Br4 Hg1 K1 Tl1 [P1, no. 1] was studied in ML-r2SCAN+rVV10, where its estimated band gap Eg equals 2.82 eV.